A fitted model's guesses for materials that may not exist (not first-principles results):

Task: estimate the ML-B3LYP result for AlGe (No. 61).
Answer: E_form 0.01 eV per atom

Task: estimate the ML-DFT-r2SCAN result for TiCr3Ni2B3 (Cmcm).
Answer: E_form -0.43 eV per atom

Task: estimate the ML-r2SCAN with HSE06 band edges result for 3C-SiC(001) covered by Ru2Si (remark: this method failed a lab check).
Answer: n-type SBH 0.62 eV

Task: estimate the ML-r2SCAN+rVV10 result for the interface between W(110) and TiSi2(010) (C49 type) (remark: this method failed a lab check).
Answer: interfacial cleavage energy 4.47 J/m²